Task: estimate the ML-DFT (r2SCAN) result for SrZn2Al2N4 in Cm.
Answer: ε(0) 14.7

Q: What does ML-DFT (r2SCAN) give for (Ga2O3)0.67(Al2O3)0.33 glass (remark: a learned potential made the glass)?
A: The per-atom formation energy is -2.53 eV per atom.

Q: What does ML-r2SCAN+D3 give for Si13As29Te48Se10 glass (remark: a learned potential made the glass)?
A: The per-atom formation energy is 0.04 eV per atom.

Q: What does ML-DFT (r2SCAN) give for LaScMn in I4/mmm?
A: The modulus of rigidity (G) is 21.9 GPa.

Task: estimate the ML-HSE06 + SOC result for In0.125Ga0.875As/AlAs0.1875Sb0.8125 on GaAs(001) (remark: this method failed a lab check).
Answer: conduction-band offset (AlAs0.1875Sb0.8125 minus In0.125Ga0.875As) 0.15 eV

Q: What does ML-DFT (r2SCAN) give for amorphous Ti42Hf36Si22 oxide (remark: a learned potential made the glass)?
A: The static relative permittivity is 16.3.

Task: estimate the ML-r2SCAN with HSE06 band edges result for an O vacancy in TiGeO4 in #216 (remark: further charges may be stable).
Answer: (+/0) defect level above the top of the valence band 2.08 eV

Q: What does ML-HSE06 + SOC give for In0.25Ga0.75Sb/In0.125Al0.875Sb on In0.25Ga0.75Sb(001) (remark: this method failed a lab check)?
A: The valence-band offset (In0.25Ga0.75Sb minus In0.125Al0.875Sb) is 0.41 eV.

Q: What does ML-r2SCAN+U and HSE06 give for Mg2CoVO6 in #12?
A: The ε_∞ is 5.34.

Task: estimate the ML-DFT (r2SCAN) result for crystalline InZrC2 deposited on HfO2, with 2 interfacial O atoms per nm² (remark: a learned potential made the glass).
Answer: work of separation with slabs frozen at the interface geometry 3.04 J/m^2

Q: What does ML-DFT (r2SCAN) give for the CsHgYTe3(1 3 0) surface in #63?
A: The ionization energy is 4.64 eV.

Task: estimate the ML model of a dielectric-dependent hybrid + SOC result for the LaAlxSc1−xO3 (x = 0.25)/PbSnO3 heterojunction, coherently strained to (001)-oriented YInO3 (remark: this method failed a lab check).
Answer: conduction-band offset (PbSnO3 minus LaAl0.25Sc0.75O3) -2.59 eV

Task: estimate the ML model of the bands' velocities (r2SCAN, with PBEsol's spin-orbit correction) result for Mg2Ca in #140.
Answer: plasma energy ħω_p (r2SCAN) 4.92 eV

Task: estimate the ML-hybrid DFT (HSE06) result for K2Zn6O7 in #58.
Answer: ε_∞ 3.46

Task: estimate the ML-DFT (r2SCAN) result for the ScS2(1 1 4) surface in #139.
Answer: work function 5.29 eV

Task: estimate the ML-HSE06 with spin-orbit coupling where it matters, averaged at 300 K, over all directions result for LaVCoCu3S5 in #215.
Answer: avg. m_h* at the HSE06 level 1.60 m0

Task: estimate the ML-r2SCAN+rVV10 result for the Pt3Si(10-1)/InS(101) interface (remark: this method failed a lab check).
Answer: work of separation (WoS) 1.63 J/m^2

Task: estimate the ML model of a learned potential result for amorphous As38Si15S47.
Answer: ρ 2.70 g cm⁻³

Q: What does ML-r2SCAN+rVV10 with HSE06 band edges give for a LaPb3(111)/Cu2ZnGeSe4(101) stack (remark: this method failed a lab check)?
A: The Φ_Bn is 0.12 eV.

Q: What does ML-hybrid DFT (HSE06) give for Sm3WO7 in #20 (remark: without LO-TO splitting)?
A: The highest optical phonon frequency at Γ is 845 cm^-1.

Q: What does ML-r2SCAN+rVV10 with HSE06 band edges give for an Al(100)/SrCN2(01-12) stack (remark: this method failed a lab check)?
A: The Φ_Bn is 1.39 eV.

Task: estimate the ML-r2SCAN+rVV10 result for the ZnIn4Sb4S(1 1 0) surface in #82.
Answer: γ_surf 0.53 J/m^2

Task: estimate the ML-r2SCAN+rVV10 result for Ge26Sb40Se34 glass (remark: a learned potential made the glass).
Answer: energy of formation ΔE_f -0.02 eV per atom

Task: estimate the ML-hybrid DFT (HSE06) result for Sr2CeBi3S6O3 in #215.
Answer: estimated electronic band gap 0.99 eV

Q: What does ML-r2SCAN+rVV10 give for Al0.33Si0.26Ga0.22La0.19O0.765N0.577 glass (remark: a learned potential made the glass)?
A: The ρ is 4.29 g cm⁻³.

Q: What does ML-r2SCAN with HSE06 band edges give for PtSn2 on GaAs(110) (remark: this method failed a lab check)?
A: The Φ_Bn is 0.77 eV.

Task: estimate the ML-DFT (r2SCAN) result for Si0.55Mg0.45O1.287N0.175 glass (remark: a learned potential made the glass).
Answer: per-atom formation energy -2.68 eV per atom

Task: estimate the ML-r2SCAN+rVV10 result for ZrTaV3Cl8O8 in #2.
Answer: estimated electronic band gap 1.78 eV

Q: What does ML-DFT (r2SCAN) give for BaRaTi2AuO9 in #2?
A: The E_form is -2.42 eV per atom.

Task: estimate the ML-r2SCAN+rVV10 result for the BaMgMnS3(1 0 0) surface in #63.
Answer: ionization energy 4.68 eV

Task: estimate the ML-DFT (r2SCAN) result for Sr5Al2In2Cu2Si4 in Cmmm.
Answer: ω_p 2.95 eV

Task: estimate the ML-RPBE result for the Sr2Pt2Cd(0 1 0) surface in #71.
Answer: RPBE adsorption energy of O -0.30 eV